Estimated by a model fitted to DFT

* F-43m GaP(111)B on F-43m AlAs(111)A: surrogate r2SCAN+rVV10 W_sep 2.71 J/m^2
* Al(111) (Fm-3m)/MgCu2(100) (Fd-3m): surrogate r2SCAN+rVV10 W_sep 2.61 J/m^2
* Cmcm Nb2B3(010) on I4/mcm V5Si3(101): surrogate r2SCAN+rVV10 W_sep 4.26 J/m^2
* BaPbO3(110) (Imma)/LiRhO2(0001) (R-3m): surrogate r2SCAN+rVV10 W_sep 1.07 J/m^2
* Ge(110) (Fd-3m)/Sc2Te3(001) (Fddd): surrogate r2SCAN+rVV10 W_sep 1.12 J/m^2
* HfSi(001) (Pnma)/In(110) (I4/mmm): surrogate r2SCAN+rVV10 W_sep 1.75 J/m^2
* FePt(100) (P4/mmm)/AuZn(111) (Pm-3m): surrogate r2SCAN+rVV10 W_sep 3.42 J/m^2
* K(110) deposited on YB2(10−11): surrogate r2SCAN+rVV10 (remark: this method has passed no lab check, and failed one on pairs that react) W_sep 0.77 J/m^2
* TbTe(100) (Fm-3m)/YH2(111) (Fm-3m): surrogate r2SCAN+rVV10 W_sep 0.96 J/m^2
* Pm-3n W(111) on Pnma Pt2Ge3(100): surrogate r2SCAN+rVV10 W_sep 4.91 J/m^2
* Fm-3m PaN(111) on P63/mmc InGaO3(0001): surrogate r2SCAN+rVV10 (remark: this method failed a lab check: work of separation) W_sep 4.54 J/m^2
* Co2B(101) (I4/mcm)/SnO2(110) (P4_2/mnm): surrogate r2SCAN+rVV10 (remark: this method failed a lab check: work of separation) W_sep 1.67 J/m^2
* Cu(001) deposited on TaN-terminated ε-TaN-type TaN(11−21): surrogate r2SCAN+rVV10 (remark: this method has passed no lab check, and failed one on pairs that react) W_sep 2.65 J/m^2
* TiS3(001) (P2_1/m)/CaWO4(112) (I4_1/a): surrogate r2SCAN+rVV10 W_sep 0.27 J/m^2
* Pmn21 Te2SO7(010) on Fm-3m AgBr(100): surrogate r2SCAN+rVV10 W_sep 0.16 J/m^2
* Bi4Si3O12(110) (I-43d)/ScTaO4(110) (P2/c): surrogate r2SCAN+rVV10 W_sep 1.28 J/m^2
* TaN(10-10) (P-6m2)/MnBi(10-10) (P6_3/mmc): surrogate r2SCAN+rVV10 W_sep 1 J/m^2
* Co2Si(001) (Pnma)/ScAlO3(100) (Pnma): surrogate r2SCAN+rVV10 (remark: this method failed a lab check: work of separation) W_sep 1.74 J/m^2
* CuAu(101) deposited on Ta2C(0001): surrogate r2SCAN+rVV10 (remark: this method has passed no lab check, and failed one on pairs that react) W_sep 4.09 J/m^2
* Pt5Se4(001) (P2_1/c)/Te3SeO8(001) (P-1): surrogate r2SCAN+rVV10 (remark: this method failed a lab check: work of separation) W_sep 0.3 J/m^2
* W(111) (Im-3m)/SnSb2Te4(0001) (R-3m): surrogate r2SCAN+rVV10 (remark: this method failed a lab check: work of separation) W_sep 2.21 J/m^2
* BaHCl(001) (P4/nmm)/K2MgH4(001) (I4/mmm): surrogate r2SCAN+rVV10 W_sep 0.19 J/m^2
* ZrS(001) (P4/nmm)/Cu6Sn5(001) (C2/c): surrogate r2SCAN+rVV10 W_sep 0.81 J/m^2
* Pm-3n Mo3Ga(110) on I41/a SrMoO4(112): surrogate r2SCAN+rVV10 (remark: this method failed a lab check: work of separation) W_sep 1.5 J/m^2
* PdGe(011) (Pnma)/Co2Si(100) (Pnma): surrogate r2SCAN+rVV10 W_sep 3.34 J/m^2
* Ti8Se3(20-1) (C2/m)/Co2MnSi(110) (Fm-3m): surrogate r2SCAN+rVV10 W_sep 3.83 J/m^2
* ScSe(100) (Fm-3m)/Ti3AlC2(0001) (P6_3/mmc): surrogate r2SCAN+rVV10 W_sep 2.49 J/m^2
* BaTiO3(11-20) (R3m)/KDyS2(10-14) (R-3m): surrogate r2SCAN+rVV10 W_sep 0.85 J/m^2
* TaN(10-10) (P-62m)/ZrO2(210) (Pca2_1): surrogate r2SCAN+rVV10 (remark: this method failed a lab check: work of separation) W_sep 3.16 J/m^2
* Fd-3m Bi2Ir2O7(110) on Fd-3m La2Zr2O7(110): surrogate r2SCAN+rVV10 (remark: this method failed a lab check: work of separation) W_sep 1.31 J/m^2
* Ir4Si5(100) (P2_1/m)/Ho(0001) (P6_3/mmc): surrogate r2SCAN+rVV10 W_sep 3.82 J/m^2
* Ti5Se4(110) (I4/m)/VNi3(001) (I4/mmm): surrogate r2SCAN+rVV10 W_sep 2.24 J/m^2